Learned estimates of DFT results for real and hypothetical materials (not first-principles results)

[ML-r2SCAN+rVV10] amorphous Sb17Te61S22 (remark: a learned potential made the glass): ρ = 5.27 g/cc
[ML-r²SCAN] CoPt on amorphous HfO2 (remark: a learned potential made the glass): unrelaxed work of separation = 1.79 J m⁻²
[ML-r2SCAN+U on a learned potential's paths] Mg30MnTiO32 (No. 123), Ti vacancy diffusion, ion charge: 2, path: the easiest: activation energy for migration = 2.79 eV
[ML-r2SCAN with HSE06 band edges] MgB2C2 (No. 64), Ga substituting for Mg (Ga(Mg)) (remark: further charges may be stable): E(+/0) - E_VBM = 1.52 eV
[ML-r²SCAN] GaTaO4 (gallium tantalate) (No. 82), (120) surface plane: ionization potential = 8.01 eV
[ML-r²SCAN] Sr2MnCoCuSi3 (No. 162): ω_p = 2.78 eV
[ML-r2SCAN+rVV10] Lu2Br3 (No. 12): predicted E_g = 0.85 eV
[ML-r2SCAN and r2SCAN+rVV10] CsSbS2 (P21/c): static ε_r = 15.8
[ML-r2SCAN with HSE06 band edges] NbCr2 contact to Ga2AsP(001) (remark: this method failed a lab check): Schottky barrier height for electrons = 0.97 eV
[ML-r²SCAN] amorphous Pb0.65Zr0.32La0.03O1.33 (remark: a learned potential made the glass): DC dielectric constant = 21.5
[ML-r2SCAN+rVV10] RbNa2PSe4 (No. 114): hole mass = 1.60 mₑ
[ML-r2SCAN+rVV10 with HSE06 band edges] P2/c MgWO4(110) on P4mm PbTiO3(100): VBO (film − the substrate) = -1.71 eV
[ML-r2SCAN+rVV10] amorphous Sn0.66Si0.18Ge0.16Ox (remark: a learned potential made the glass): ρ = 5.40 g/cc
[ML-r²SCAN] HfBi2 (Pnnm): incompressibility = 78 GPa
[ML-r2SCAN+rVV10] SrHg(110) grown on cubic LaAlO3(100) (remark: this method failed a lab check): work of interfacial separation = 1.60 J m⁻²
[ML-r2SCAN+rVV10] C8H6F3NO (P-1): conduction-band effective mass = 5.6 mₑ
[ML-r2SCAN+rVV10] monolayer GaS on TiO2: unrelaxed work of separation W_sep = 0.35 J m⁻²
[ML-r²SCAN] CaY2ScAl7Ni5 (No. 44): shear modulus G = 60 GPa
[ML-r²SCAN] Ru (P63/mmc), dilute Pb solute: solution energy referenced to the solute's elemental chemical potential = 2.53 eV
[ML-r²SCAN] CRu2B2 (No. 70): ρ(300 K) = 28.5 μΩ-cm
[ML-r²SCAN] Bi3Ba deposited on amorphous SiO2 (remark: a learned potential made the glass; this method failed a lab check): effective work function of the metal on the dielectric = 3.18 eV
[ML-r2SCAN+rVV10] Cu3Sn(021) grown on Ge(111) (remark: this method failed a lab check): work of interfacial separation = 1.81 J m⁻²
[ML-r²SCAN] LaY5S6 (No. 12), (20-1) surface plane: work function Φ = 2.69 eV
[ML-r²SCAN] Os contact to AlSb(001): areal energy density of the interface = 1.51 J m⁻²